Surrogate-model predictions for materials that may not exist:

ML-r2SCAN+rVV10 predicts that P63/mmc AgCoO2(0001) on P42/mnm TiO2(101) (remark: this method failed a lab check) has a work of separation of 1.15 J m-2. ML-r2SCAN+rVV10 predicts that cubic CoSi<sub>2</sub>(111) on top of cubic Co(111) (remark: this method failed a lab check) has a work of separation of 3.96 J m-2. ML-r2SCAN+rVV10 predicts that hexagonal Os(0001) on top of orthorhombic BiF<sub>3</sub>(100), fit 2 (remark: this method failed a lab check) has a work of separation of 0.96 J m-2. ML-r2SCAN+rVV10 gives Fm-3m Cs2PtCl6(110) on P-1 Mg2V2O7(001) (remark: this method failed a lab check) a work of separation of 0.25 J m-2.